Estimates from a network trained on simulations for known or invented materials:

Calculations on GaAs0.5Sb0.5/In0.5625Al0.4375As on Al0.75Ga0.25As0.1875Sb0.8125(001) with ML-HSE06 + spin-orbit coupling (remark: this method failed a lab check) yield a VBO (GaAs0.5Sb0.5 − In0.5625Al0.4375As) of 0.57 eV.